Neural-network predictions for possibly hypothetical materials.

ML-HSE06 + SOC predicts that the GaSb/In0.4375Ga0.5625As0.0625Sb0.9375 heterojunction, pseudomorphic on GaSb(001) (remark: this method failed a lab check) has a VBO (GaSb − In0.4375Ga0.5625As0.0625Sb0.9375) of -0.1 eV.